a-(TiO<sub>2</sub>)<sub>0.613</sub>(La<sub>2</sub>O<sub>3</sub>)<sub>0.172</sub>(SiO<sub>2</sub>)<sub>0.16</sub>(Ta<sub>2</sub>O<sub>5</sub>)<sub>0.055</sub> was studied in ML-HSE06 (remark: a learned potential made the glass), where its predicted band gap E<sub>g</sub> including band-tail states equals 4.46 eV.